Machine-learning estimates, not calculations

Calculations on Co_i–In_Hf in baddeleyite-type hafnia with ML-predicted DFT-HSE06 yield a pair binding energy for (In_Hf–Co_i)•• formed from In_Hf′ + Co_i••• (isolated defects minus complex) of 1.11 eV.